Properties predicted by machine learning:

- ThLiSb2 (#139), (105) facet: ML-r2SCAN+rVV10 E_surf 0.95 J m-2
- RbYSeS (R3m), (11-26) surface: ML-r2SCAN+rVV10 E_surf 0.59 J m-2
- Ba14Ag7Ge7Rh7Pb (#111), (110) facet: ML-PBEsol E_surf 0.56 J m-2
- GeAs2Se5 (#4), (100) facet: ML-r2SCAN+rVV10 E_surf 0.18 J m-2
- Gd3ScO6 (Ia-3), (111) surface: ML-r2SCAN+D4 E_surf 0.98 J m-2
- Cu2CoGeAs3 (#44), (001) facet: ML-r2SCAN+rVV10 E_surf 0.92 J m-2
- K2MnS2O8 (#15), (111) facet: ML-r2SCAN+U E_surf 0.35 J m-2
- AlNiCo3Si3 (#1), (110) facet: ML-r2SCAN E_surf 2.12 J m-2
- Ba4GdIr3O12 (C2/m), (80-1) surface: ML-r2SCAN E_surf 1.10 J m-2
- Al2Cr3O12 (R-3), (12-32) surface: ML-r2SCAN E_surf 0.52 J m-2
- In3TeSe3 (#148), (0001) facet: ML-r2SCAN+rVV10 E_surf 0.19 J m-2
- PtRuSc2 (#123), (113) facet: ML-r2SCAN E_surf 2.05 J m-2
- SrHf(AsO4)2 (C2/m), (20-1) surface: ML-r2SCAN+rVV10 E_surf 0.80 J m-2
- TaV7 (P4/mmm), (100) surface: ML-r2SCAN+rVV10 E_surf 2.78 J m-2
- Sn2Nb3HfC2 (#156), (11-20) facet: ML-r2SCAN E_surf 1.84 J m-2
- RhGa2CrMn8 (#131), (110) facet: ML-r2SCAN E_surf 1.66 J m-2